Machine-learning estimates, not calculations

1. Ru(0001) on GeO2(101) (rutile structure): ML-estimated r2SCAN+rVV10 (remark: this method failed a lab check: a work of adhesion's change between two substrates) separation work 2.1 J m⁻²
2. film of Pna2₁ CdP₂ (110) on I-42d MgSiAs₂ (100): ML-estimated r2SCAN+rVV10 ideal work of separation (W_sep) 1.3 J m⁻²
3. film of Pm-3m HoTl (100) on Pnma Ir₂Si (001): ML-estimated r2SCAN+rVV10 ideal work of separation (W_sep) 4.2 J m⁻²
4. Pbcn V2C(010) on P6222 TaGe2(0001): ML-estimated r2SCAN+rVV10 ideal work of separation (W_sep) 4.2 J m⁻²
5. film of Im-3m Li (100) on Pm-3m Ni₃Si (111): ML-estimated r2SCAN+rVV10 ideal work of separation (W_sep) 2.1 J m⁻²
6. film of Fm-3m Pt (100) on P4/nmm LiOH (001): ML-estimated r2SCAN+rVV10 (remark: this method failed a lab check: work of separation) ideal work of separation (W_sep) 0.4 J m⁻²
7. film of Pnma SrRuO₃ (010) on Fm-3m LaSe (100): ML-estimated r2SCAN+rVV10 ideal work of separation (W_sep) 3.3 J m⁻²
8. P4/nmm LaSF(001) on P-3m1 Ce2N2Se(01-11): ML-estimated r2SCAN+rVV10 ideal work of separation (W_sep) 1 J m⁻²
9. film of Fd-3m LaNi₂ (110) on Cmcm TiSi₂ (021): ML-estimated r2SCAN+rVV10 ideal work of separation (W_sep) 3.4 J m⁻²
10. Fm-3m NdSe(100) on P63/mmc Ti2AlC(0001): ML-estimated r2SCAN+rVV10 ideal work of separation (W_sep) 2.2 J m⁻²
11. film of Fm-3m BaO (100) on P-4m2 InGaSb₂ (001) [zincblende (100)]: ML-estimated r2SCAN+rVV10 ideal work of separation (W_sep) 0.8 J m⁻²
12. film of Imm2 Cu₂SnTe₃ (121) on Pmc2₁ ScAlN₂ (100) [wurtzite (11-20)]: ML-estimated r2SCAN+rVV10 (remark: this method failed a lab check: work of separation) ideal work of separation (W_sep) 1.1 J m⁻²
13. I4/mmm Mn3Ga(001) on Fm-3m GeTe(100): ML-estimated r2SCAN+rVV10 (remark: this method failed a lab check: work of separation) ideal work of separation (W_sep) 2.2 J m⁻²
14. Cu₃Au (111) bonded to MgF₂ (100): ML-estimated r2SCAN+rVV10 (remark: this method failed a lab check: a work of adhesion's change between two substrates) separation work 0.4 J m⁻²
15. film of Cmcm BaPd (010) on P4mm PbTiO₃ (100): ML-estimated r2SCAN+rVV10 (remark: this method failed a lab check: work of separation) ideal work of separation (W_sep) 1 J m⁻²
16. film of Fm-3m Pt (111) on Pnma CoB (001): ML-estimated r2SCAN+rVV10 ideal work of separation (W_sep) 4.5 J m⁻²
17. P6/mmm YB2(11-20) on I-42d AgGaS2(103): ML-estimated r2SCAN+rVV10 (remark: this method failed a lab check: work of separation) ideal work of separation (W_sep) 2.5 J m⁻²
18. film of I4₁/amd Mo₂N (100) on I4/mmm OsAl₂ (101): ML-estimated r2SCAN+rVV10 (remark: this method failed a lab check: work of separation) ideal work of separation (W_sep) 3.1 J m⁻²
19. film of P6₃/mmc Ti₂AlN (0001) on Fm-3m Pt (100): ML-estimated r2SCAN+rVV10 ideal work of separation (W_sep) 6.6 J m⁻²
20. P42/mnm RuO2(100) on Im-3 CoSb3(110): ML-estimated r2SCAN+rVV10 (remark: this method failed a lab check: work of separation) ideal work of separation (W_sep) 1.9 J m⁻²
21. film of Cmcm ScSi (010) on R-3m MoB₂ (10-14): ML-estimated r2SCAN+rVV10 ideal work of separation (W_sep) 2.5 J m⁻²
22. film of Fm-3m Pd (100) on C2/m Ni₃Sn₄ (100): ML-estimated r2SCAN+rVV10 ideal work of separation (W_sep) 3.5 J m⁻²
23. Cmcm Nb2B3(010) on P4/mcc NbTe4(110): ML-estimated r2SCAN+rVV10 ideal work of separation (W_sep) 2.4 J m⁻²
24. film of P4/mmm NbIr (101) on Cmcm CsCuO (110): ML-estimated r2SCAN+rVV10 (remark: this method failed a lab check: work of separation) ideal work of separation (W_sep) 0.7 J m⁻²
25. film of Pm-3m HfRu (100) on I4/mmm Ca₄As₂O (001): ML-estimated r2SCAN+rVV10 (remark: this method failed a lab check: work of separation) ideal work of separation (W_sep) 2.2 J m⁻²
26. Rh (111) bonded to V-ended V₃Si (111): ML-estimated r2SCAN+rVV10 (remark: this method has passed no lab check, and failed one on pairs that react) separation work 5.3 J m⁻²
27. film of Pm-3m Ni₃Si (111) on Pm-3m Ni₃Ge (100): ML-estimated r2SCAN+rVV10 ideal work of separation (W_sep) 4.8 J m⁻²
28. film of P4mm BaTiO₃ (110) on P-4m2 InGaAs₂ (112) [zincblende (110)]: ML-estimated r2SCAN+rVV10 ideal work of separation (W_sep) 1.1 J m⁻²
29. film of Pnma Pd₃B (110) on Pm-3m RuAl (100): ML-estimated r2SCAN+rVV10 ideal work of separation (W_sep) 4.5 J m⁻²
30. film of F-43m BN (110) on P3₂21 SiO₂ (10-10): ML-estimated r2SCAN+rVV10 ideal work of separation (W_sep) 2.3 J m⁻²
31. film of Pm-3m TmIn₃ (110) on Fm-3m Fe₃Al (110): ML-estimated r2SCAN+rVV10 ideal work of separation (W_sep) 2.4 J m⁻²
32. film of Pm-3m NdCd (110) on P4mm BaTiO₃ (100): ML-estimated r2SCAN+rVV10 (remark: this method failed a lab check: work of separation) ideal work of separation (W_sep) 2.4 J m⁻²